Calculated results with some random noise added

We ran approximate HSE06 on N on O's site next to Nb on Hf's site in monoclinic HfO2 [P21/c] and found that its binding energy E_b for N_O⁻¹ + Nb_Hf⁰ -> (N_O-Nb_Hf)⁻¹ (> 0 is attractive) is -0.07 eV. We ran approximate HSE06 on a pair made of a B-for-Si substitution and a Ge-for-Si substitution in 4H-silicon carbide [P6_3mc, no. 186] and found that its binding energy E_b for B_Si⁻¹ + Ge_Si⁰ -> (B_Si-Ge_Si)⁻¹ (> 0 is attractive) is -0.1 eV. When Nb on Zr's site next to interstitial H in monoclinic ZrO2 [P21/c] is calculated with approximate HSE06, the transition level ε(0/-1) measured down from the CBM is 0.85 eV. When a pair made of a Nb-for-Mo substitution and a P-for-S substitution in 2H-molybdenum disulphide is calculated with approximate HSE06, the binding energy E_b for Nb_Mo⁻¹ + P_S⁻¹ + h⁺ -> (Nb_Mo-P_S)⁻¹ (> 0 is attractive) is -0.36 eV. We ran approximate HSE06 on Al on Mg's site next to Na on Mg's site in MgO [Fm-3m] and found that its binding energy E_b for neutral defects (> 0 is attractive) is 7.06 eV. When Hf on In's site next to interstitial F in bixbyite In2O3 [Ia-3] is calculated with approximate HSE06 (remark: Hf_In–F_i can rearrange into a lower defect; F_i can rearrange into a lower defect), the binding energy E_b for Hf_In⁺¹ + F_i⁰ -> (Hf_In-F_i)⁺¹ (> 0 is attractive) is 0.18 eV. We ran approximate HSE06 on a pair made of a Nb-for-W substitution and an O-for-S substitution in 2H-tungsten disulfide and found that its binding energy E_b for n-type limit, E_F = E_c (> 0 is attractive) is 0.29 eV. We ran approximate r2SCAN on diffusion of B-site Zr via B vacancies in zinc-blende boron nitride (doubly negative) and found that its ΔE_m for 3D migration is 5.26 eV. We ran approximate HSE06 on a pair made of an interstitial H atom and an O interstitial in sapphire (aluminum oxide) and found that its binding energy E_b for H_i⁺¹ + O_i⁻² -> (H_i-O_i)⁻¹ (> 0 is attractive) is 1.39 eV. We ran approximate r2SCAN on Cu interstitial migration in fluorite-type calcium fluoride (doubly positive, unpaired electrons: 1) and found that its ΔE_m for 3D migration is 2.9 eV. We ran approximate r2SCAN on diffusion of Mo-site Ni via Mo vacancies in Mo (molybdenum) and found that its ΔE_m for 3D migration is 1.41 eV. When In on Ga's site next to a vacancy of Ga in β-Ga2O3 [C2/m] is calculated with approximate HSE06 (remark: In_Ga–v_Ga can rearrange into a lower defect; v_Ga can rearrange into a lower defect), the binding energy E_b for neutral defects (> 0 is attractive) is 0.19 eV. We ran approximate r2SCAN on In interstitial migration in ordered ferroelectric HZO (triply positive) (remark: r2SCAN's barrier changed by +0.40 eV from the smaller supercell to the larger, so it may not be converged in the cell's size) and found that its migration barrier E_m in the [1 0 0] direction is 2.04 eV. We ran approximate r2SCAN on H interstitial migration in ZnSe (zinc selenide) (singly positive) and found that its ΔE_m for 3D migration is 0.01 eV. When the S–vacancy pair in Si (silicon) is calculated with approximate HSE06, the binding energy E_b for neutral defects (> 0 is attractive) is 2.44 eV. When a pair made of Sn on a lattice site and an interstitial F atom in Ge (germanium) is calculated with approximate HSE06, the binding energy E_b for p-type limit, E_F = E_v (> 0 is attractive) is -0.37 eV. We ran approximate HSE06 on a pair made of a C-for-N substitution and a Ti-for-Si substitution in beta-silicon nitride and found that its binding energy E_b for neutral defects (> 0 is attractive) is -0.7 eV. We ran approximate r2SCAN on H migration by the interstitial mechanism in AlN [P63mc] (wurtzite, charge +1) and found that its migration barrier in the (0 0 1) plane is 0.56 eV. We ran approximate HSE06 on Sb interstitial migration in GaAs (gallium arsenide) (singly positive) and found that its ΔE_m for 3D migration is 1.27 eV. We ran approximate HSE06 on diffusion of Be-site Sc via Be vacancies in wurtzite beryllium oxide (singly negative) and found that its migration barrier in the (0 0 1) plane is 2.08 eV. When a pair made of a P-for-Ge substitution and a Ge monovacancy in α-quartz germania [P3_121, no. 152] is calculated with approximate HSE06 (remark: the host may rearrange around P_Ge–v_Ge(+1); P_Ge–v_Ge can rearrange into a lower defect; v_Ge can rearrange into a lower defect), the binding energy E_b for P_Ge⁺¹ + V_Ge⁰ -> (P_Ge-V_Ge)⁺¹ (> 0 is attractive) is 1.56 eV. When a pair made of an Y-for-La substitution and an Y-for-La substitution in hexagonal lanthana [P-3m1, no. 164] is calculated with approximate HSE06 (remark: a level of Y_La(-1) may be missing), the binding energy E_b for n-type limit, E_F = E_c (> 0 is attractive) is -0.18 eV. When a pair made of an Y-for-Sn substitution and an O monovacancy in alpha-tin monoxide is calculated with approximate HSE06 (remark: Y_Sn–v_O(+1) has rearranged away from the named sites), the binding energy E_b for n-type limit, E_F = E_c (> 0 is attractive) is 0.32 eV. When a pair made of a Mn-for-Ga substitution and a Ga interstitial in GaN (gallium nitride) is calculated with approximate HSE06 (remark: Mn_Ga–Ga_i(+1) has rearranged away from the named sites), the binding energy E_b for neutral defects (> 0 is attractive) is 3.23 eV. We ran approximate HSE06 on a pair made of a Hf-for-Si substitution and an O interstitial in alpha-quartz silica [P3_221, no. 154] and found that its binding energy E_b for neutral defects (> 0 is attractive) is -0.13 eV.